# Neural-network predictions

compound; space group; case; theory; result
Be7Si2O11; P21; (100) surface; ML-DFT (r2SCAN); estimated surface band gap 6.43 eV
SrAu2Sn2 intermetallic; P4/nmm; neutral Va_Sn; ML-DFT (r2SCAN); net magnetic moment of the vacancy supercell relative to the pristine supercell -0.001 μB
CuGa3P2Se2; Cm; -; ML-r2SCAN and HSE06; largest longitudinal component of the piezoelectric stress tensor in any direction 0.15 C/m²
Y3CuS (yttrium copper sulfide); Cmcm; -; ML-DFT (r2SCAN); resistivity–mean free path product (ρλ) 27.6 ×10⁻¹⁶ Ω m²